Values estimated by a neural network for real and hypothetical materials (not calculations).

1. I4/mcm AgAuF4(110) on R-3m NaTmS2(0001): ML-r²SCAN+rVV10 with HSE06 band edges (remark: 4f levels left out) valence-band offset (AgAuF4 minus NaTmS2) -1.1 eV
2. Al3Ag2B3O10 (Pna21): ML-r²SCAN+rVV10 shear elastic modulus 48 GPa
3. MgBr2·2H2O (C2/m): ML-r²SCAN+rVV10 valence-band hole effective mass 1.7 m0
4. Nb3Zn4Tc3 (P4/nmm): ML-r2SCAN ΔH_f -0.2 eV atom⁻¹